Machine-learning estimates, not calculations

Crystal & Functional & Remark & Result \\
\hline
cubic CaS(100)/tetragonal ZrO$_2$(001) interface & ML-r2SCAN+rVV10 & - & work of separation (WoS) 0.56 J/m² \\
cubic TaC(100)/post-perovskite CaPtO$_3$(010) interface & ML-r2SCAN+rVV10 & this method failed a lab check: work of separation & work of separation (WoS) 1.5 J/m² \\
antifluorite Rh$_2$P(111)/cubic LuPd(100) interface & ML-r2SCAN+rVV10 & - & work of separation (WoS) 3.9 J/m² \\
hexagonal Re(0001)/rhombohedral TlErS$_2$(0001) interface & ML-r2SCAN+rVV10 & this method failed a lab check: work of separation & work of separation (WoS) 0.78 J/m² \\
orthorhombic ScGe$_2$(010)/orthorhombic SrRuO$_3$(010) interface & ML-r2SCAN+rVV10 & - & work of separation (WoS) 4.85 J/m² \\
Pm-3m YZn(100) on I4/mcm CuAl2(110) & ML-r2SCAN+rVV10 & - & work of separation (WoS) 2.78 J/m² \\
antifluorite Ir$_2$P(100)/rhombohedral NaYS$_2$(0001) interface & ML-r2SCAN+rVV10 & this method failed a lab check: work of separation & work of separation (WoS) 0.54 J/m² \\
hexagonal YCuO$_2$(11-22)/cubic SnF$_3$(100) interface & ML-r2SCAN+rVV10 & - & work of separation (WoS) 1.07 J/m² \\
orthorhombic V$_3$B$_4$(112)/tetragonal BaWO$_4$(101) interface & ML-r2SCAN+rVV10 & this method failed a lab check: work of separation & work of separation (WoS) 0.7 J/m² \\
tetragonal LiOH(001)/tetragonal ThOS(001) interface & ML-r2SCAN+rVV10 & - & work of separation (WoS) 0.24 J/m² \\
cubic ScAl$_3$(100)/tetragonal ZrSiSe(001) interface & ML-r2SCAN+rVV10 & - & work of separation (WoS) 0.95 J/m² \\
P63/mmc Pt2B(0001) on Pnma Ni2Ge(001) & ML-r2SCAN+rVV10 & - & work of separation (WoS) 3.65 J/m² \\
R-3m Bi(01-12) on P42/mcm AgTaF6(110) & ML-r2SCAN+rVV10 & this method failed a lab check: work of separation & work of separation (WoS) 0.31 J/m² \\
P-3m1 CaMg2Bi2(0001) on Fm-3m CaO(100) & ML-r2SCAN+rVV10 & - & work of separation (WoS) 0.81 J/m² \\
hexagonal ZrB$_2$(0001)/hexagonal Sc$_2$O$_2$S(0001) interface & ML-r2SCAN+rVV10 & this method failed a lab check: work of separation & work of separation (WoS) 2.07 J/m² \\
I4/mmm MoSi2(101) on Im-3m Ta(110) & ML-r2SCAN+rVV10 & - & work of separation (WoS) 4.62 J/m² \\
antifluorite Rh$_2$P(110)/L12 VIr$_3$(110) interface & ML-r2SCAN+rVV10 & - & work of separation (WoS) 4.63 J/m² \\
Zr(0001) on IrO2(101) (rutile structure) & ML-r2SCAN+rVV10 & this method has passed no lab check, and failed one on pairs that react & interfacial cleavage energy 6.42 J/m² \\
orthorhombic TiSi(210)/cubic ZrRu(100) interface & ML-r2SCAN+rVV10 & - & work of separation (WoS) 4.05 J/m² \\
cubic LaMg$_2$(100)/trigonal TiSe$_2$(0001) interface & ML-r2SCAN+rVV10 & - & work of separation (WoS) 1.72 J/m² \\
spinel MgSc$_2$S$_4$(100)/tetragonal Sr$_2$ZnN$_2$(001) interface & ML-r2SCAN+rVV10 & - & work of separation (WoS) 0.99 J/m² \\
rock-salt MgO(100)/tetragonal CaHCl(001) interface & ML-r2SCAN+rVV10 & - & work of separation (WoS) 0.27 J/m² \\
rhombohedral RbSmO$_2$(0001)/cubic CsBr(110) interface & ML-r2SCAN+rVV10 & - & work of separation (WoS) 0.2 J/m² \\
Pm-3m MgPd(110) on Fd-3m LuRh2(100) & ML-r2SCAN+rVV10 & - & work of separation (WoS) 2.94 J/m² \\
Zr(0001) coating on La$_2$SiO$_5$(−101) & ML-r2SCAN+rVV10 & this method failed a lab check: a work of adhesion's change between two substrates & interfacial cleavage energy 1.65 J/m² \\
Pm-3m ThTe(111) on P63/mmc V2AlC(0001) & ML-r2SCAN+rVV10 & - & work of separation (WoS) 2.7 J/m² \\
cubic Ir(111)/α-Pt$_2$Si(101) interface & ML-r2SCAN+rVV10 & - & work of separation (WoS) 3.42 J/m² \\
orthorhombic SnS(100)/cubic BaF$_2$(110) interface & ML-r2SCAN+rVV10 & - & work of separation (WoS) 0.36 J/m² \\
Fm-3m Ir(110) on P-43m Cu3TaS4(110) & ML-r2SCAN+rVV10 & this method failed a lab check: work of separation & work of separation (WoS) 2.31 J/m² \\
cation-ordered rock-salt Li$_3$NbO$_4$(100)/cubic GaAs(100) interface & ML-r2SCAN+rVV10 & - & work of separation (WoS) 0.7 J/m² \\
R32 Ni3Se2(10-11) on Pm-3m Ti3AlN(110) & ML-r2SCAN+rVV10 & - & work of separation (WoS) 3.61 J/m² \\
Pm-3m ZrRu(111) on F-43m VFeSb(110) & ML-r2SCAN+rVV10 & this method failed a lab check: work of separation & work of separation (WoS) 3.67 J/m² \\